amorphous Hf80Al11Zr9 oxynitride with 52% N
functional: ML-r2SCAN with HSE06's shift
remark: a learned potential made the glass; this method failed a lab check
estimated Tauc gap: 3.21 eV

VAu2 on InGaP2(110)
functional: ML-r2SCAN with HSE06 band edges
remark: this method failed a lab check
n-type Schottky barrier: 0.94 eV

(0001)-oriented CuZr4N3 surface (R-3m)
functional: ML-DFT (r2SCAN)
surface energy σ: 1.81 J/m^2

HfZr2TaN4 (P2/m)
functional: ML-DFT (r2SCAN)
estimated band gap: 0.00 eV

Ba2Al12Pt3O23 (P3)
functional: ML-hybrid DFT (HSE06)
estimated band gap: 2.64 eV

Mg3Cu2 (I4_1/amd)
functional: ML-DFT (r2SCAN)
plasma frequency ωp: 6.29 eV

NiSrSiS4 (Cm)
functional: ML-DFT (r2SCAN)
compression modulus: 34.9 GPa

melt-quenched amorphous Ge-Ga (23 at.% Ga, balance Ge)
functional: ML-r2SCAN+D3
remark: a learned potential made the glass
estimated electronic gap not counting tail states: 1.44 eV

Mo3Se4O2 (P-1), interstitial O
functional: ML-hybrid DFT (HSE06)
remark: further charges may be stable
(0/+1) level relative to the valence band maximum: 0.21 eV

(11-24)-oriented LiMn2In surface (P6_3/mmc)
functional: ML-DFT (r2SCAN)
electron work function: 3.75 eV

melt-quenched amorphous yttrium strontium oxide (Y0.55Sr0.45O1.275)
functional: ML-r2SCAN+rVV10
remark: a learned potential made the glass
energy of formation from the elements: -3.44 eV atom⁻¹

Ba3In2Si3O12 (Ia-3d), Dy at the Ba position, under the most favorable growth conditions for the defect
functional: ML-r2SCAN with HSE06 band edges
remark: further charges may be stable
defect formation enthalpy with the Fermi energy at midgap: -0.11 eV